Estimated by a model fitted to DFT

surrogate r2SCAN+rVV10 predicts that Fm-3m Co2MnSi(111) on Pm-3m HoRh(100) has an interface separation energy of 4.6 J/m2.